# Predictions of a model fitted to DFT (not calculations)

- Ca3Ge2Si(BO3)6 (P-1): ML-r2SCAN static dielectric constant κ 9
- strontium pyroarsenate (P-1): ML-r2SCAN static dielectric constant κ 10
- In2HfGeTe6 (P3): ML-r²SCAN and r²SCAN+rVV10 static dielectric constant κ 27
- Ba3MgMo2O9 (barium magnesium molybdenum oxide) (C2): ML-PBEsol+U static dielectric constant κ 27